These calculated values have been blurred a little, so none is exact

{"formula": "HfO2", "sg": "Pca21", "case": "nearest-neighbor pair of Sc replacing a Hf atom and a La_Hf substitution", "xc": "approximate HSE06", "remark": "the host may rearrange around La_Hf–Sc_Hf(0)", "neutral-state association energy [eV]": 1.31}